Machine-learning estimates, not calculations

surrogate HSE06 predicts that an Al atom occupying a Zn site paired with Zr at a Zn site in zinc-blende ZnS (remark: shallow levels aren't counted) has a transition level above valence band (+3/+1) of 1.86 eV.

ML-estimated r2SCAN gives diffusing Br interstitials, q = +3 in rhombohedral LaAlO3 a long-range migration barrier of 1.95 eV.

estimated HSE06 gives N at a site normally held by O and the Ca-on-Sn substitution on neighbouring sites in rutile SnO2 a binding energy (positive if they attract) (Ca_Sn(-2) + N_O(0) → Ca_Sn–N_O(-2)) of -0.14 eV.

surrogate HSE06 predicts that a single N atom replacing Ge adjacent to P at a site normally held by Si in SiGe, ordered as zinc blende (the real alloy is random) has a binding energy (Fermi level at mid-gap) of 1 eV.

estimated HSE06 predicts that the Pd-on-Ge substitution directly beside Pt substituting for Ge in diamond-cubic Ge in Fd-3m has a binding energy of the neutral pair of 0.94 eV.

estimated HSE06 gives P on O's site next to Y on Zr's site in Hf0.5Zr0.5O2 in hafnia's polar orthorhombic form, with Hf and Zr in alternate (001) planes a pair binding energy for a Fermi level at the host's own trapped hole's level of 1.05 eV.

ML-predicted r2SCAN predicts that vacancy-mediated Ru diffusion in SiC in F-43m (3C, on Si's site, paired with a vacancy of Si, charge +1) has an activation energy for migration of 5.18 eV.

surrogate HSE06 predicts that the interstitial Mo atom in charge state +2 in fluorite CaF2 has a diffusion barrier of 1.82 eV.

ML-estimated HSE06 predicts that Ag on Ti's site next to interstitial Cr in tetragonal SrTiO3 has a binding energy (Fermi level at the conduction band's bottom) of 0.36 eV.

ML-estimated HSE06 gives the C_Hf-Cu_Hf pair in monoclinic HfO2 a binding energy evaluated at mid-gap of 1.1 eV.

ML-predicted HSE06 gives a N_O substitution next to Sn on the Ga site in β-Ga2O3 a pair binding energy at total charge +5 of -2.04 eV.

estimated HSE06 gives Te substituting for O directly beside a single Fe interstitial in MgO in Fm-3m a neutral binding energy of 0.42 eV.

ML-HSE06 gives Cl on O's site next to interstitial K in monoclinic ZrO2 in P21/c (remark: shallow levels aren't counted) a transition level below conduction band (+4/+2) of 4.8 eV.

ML-predicted r2SCAN gives interstitial Ge diffusion in WS2 in P63/mmc (bulk 2H, charge +2) a long-range migration barrier of 1.43 eV.

ML-predicted HSE06 gives Cl in place of one C atom next to Si replacing a C atom in diamond (remark: shallow levels aren't counted) a ε(+2/+1) above the valence band maximum of 2.08 eV.

estimated r2SCAN predicts that the I interstitial [+1] in bixbyite Y2O3 has a hopping barrier for long-range diffusion of 1.33 eV.

ML-HSE06 predicts that the nearest-neighbour configuration of interstitial Co and In occupying one Ga site in wurtzite GaN in P63mc has a binding energy (Fermi level at the conduction band's bottom) of 0.05 eV.

ML-HSE06 predicts that interstitial Ni next to interstitial Ni in Si-I has a fixed-charge binding energy (q = 0) of 0.12 eV.

surrogate HSE06 gives a nearest-neighbor pair of a Be atom at an interstitial site and Br at a P site in zinc-blende GaP a binding energy, neutral complex from neutral partners of 0.6 eV.

surrogate HSE06 predicts that the Ti_Si substitutional defect and the Cd-on-Si substitution side by side in orthorhombic Si2N2O (remark: shallow levels aren't counted) has a transition level above valence band (+1/0) of 0.19 eV.

ML-predicted HSE06 predicts that one Li atom in an interstitial position paired with one Cr atom in an interstitial position at nearest-neighbour distance in wurtzite ZnO (remark: shallow levels aren't counted) has a position of the +2/+1 level above the VBM of 1.8 eV.

estimated HSE06 predicts that an interstitial Fe atom paired with the N_Se substitutional defect at nearest-neighbour distance in cubic ZnSe (remark: shallow levels aren't counted) has a depth of the 0/-1 level below the CBM of 0.29 eV.

estimated r2SCAN predicts that N(i) [-1] in InP (zinc-blende) has a hopping barrier for long-range diffusion of 1.55 eV.

ML-predicted HSE06 gives the 1NN complex of substitutional Re on the Ga site with the Sr_Ga substitutional defect in zinc-blende GaAs a binding energy (positive if they attract) (Re_Ga(+2) + Sr_Ga(-1) → Re_Ga–Sr_Ga(+1)) of 0.71 eV.